Values estimated by a neural network (not calculations).

Task: estimate the ML-r2SCAN meta-GGA result for Sc2ZnNi9 (space group P4/mmm, #123).
Answer: optical dielectric constant (imaginary part, 633 nm) 29.3

Q: What does ML-HSE06 hybrid DFT give for layered perovskite Sr2Nb2O7 (space group Cmc21, #36)?
A: The predicted energy gap including spin-orbit interaction is 4.13 eV.

Task: estimate the ML-r²SCAN+rVV10 result for Rb2Mg4InCuTe7 (space group P1, #1).
Answer: electron DOS effective mass 0.37 mₑ

Q: What does ML-r²SCAN+U give for Co4P2O9 (space group P-3c1, #165) (at 300 K)?
A: The c-axis lattice thermal conductivity is 5.6 W m-1 K-1.